Q: What does ML-r2SCAN give for iron-tantalum-silicon-phosphorus metallic glass (76 at.% Fe, 9 at.% Ta, 7 at.% Si and 8 at.% P) (remark: a learned potential made the glass; the modulus is about 15% above a fully relaxed glass's)?
A: The Young modulus is 152 GPa.

Task: estimate the ML-r2SCAN+rVV10 result for amorphous Hf97Al3 oxynitride with 26% N (remark: a learned potential made the glass).
Answer: Young modulus 163 GPa

Q: What does ML-r2SCAN+rVV10 give for amorphous Zr50Ti28La22 oxide (remark: a learned potential made the glass)?
A: The Young modulus is 117 GPa.

Task: estimate the ML-r2SCAN+rVV10 result for amorphous Bi66Sn34 oxide (remark: a learned potential made the glass).
Answer: Young modulus 61 GPa

Task: estimate the ML-r2SCAN result for amorphous Fe64B29Ni7 (remark: a learned potential made the glass; the modulus is about 15% above a fully relaxed glass's).
Answer: Young modulus 196 GPa

Q: What does ML-r2SCAN+rVV10 give for amorphous Si88Mg12 oxynitride with 20% N (remark: a learned potential made the glass)?
A: The Young modulus is 101 GPa.

Q: What does ML-r2SCAN+rVV10 give for a-Al13.5B12Si8.6Ti3.4O62.4 (remark: a learned potential made the glass)?
A: The Young modulus is 72 GPa.

Q: What does ML-r2SCAN+rVV10 give for amorphous lanthanum-germanium-selenium (64 at.% La, 14 at.% Ge and 22 at.% Se) (remark: a learned potential made the glass)?
A: The Young modulus is 42.0 GPa.

Task: estimate the ML-r2SCAN+rVV10 result for amorphous calcium-hydrogen (96 at.% Ca and 4 at.% H, 2.196 g/cm3) (remark: a learned potential made the glass).
Answer: Young modulus 22.7 GPa

Q: What does ML-r2SCAN+rVV10 give for amorphous Se66Ca34 oxynitride with 49% N (remark: a learned potential made the glass)?
A: The Young modulus is 41.9 GPa.

Task: estimate the ML-r2SCAN+rVV10 result for amorphous gallium-arsenic-tellurium (17 at.% Ga, 19 at.% As and 64 at.% Te) (remark: a learned potential made the glass).
Answer: Young modulus 22.0 GPa

Q: What does ML-r2SCAN+rVV10 give for amorphous B41Si39Al11Ge9 oxynitride with 50% N (remark: a learned potential made the glass)?
A: The Young modulus is 117 GPa.

Task: estimate the ML-r2SCAN+rVV10 result for amorphous germanium-antimony-selenium-sulfur (21 at.% Ge, 21 at.% Sb, 15 at.% Se and 43 at.% S) (remark: a learned potential made the glass).
Answer: Young modulus 20.6 GPa

Q: What does ML-r2SCAN+rVV10 give for amorphous Sr34Te44Se22 (remark: a learned potential made the glass)?
A: The Young modulus is 28.6 GPa.

Task: estimate the ML-r2SCAN+rVV10 result for amorphous Se55Zr31Mg14 oxide (remark: a learned potential made the glass).
Answer: Young modulus 58 GPa

Q: What does ML-r2SCAN give for amorphous Zr47Fe36Ti17 (remark: a learned potential made the glass; the modulus is about 15% above a fully relaxed glass's)?
A: The Young modulus is 77 GPa.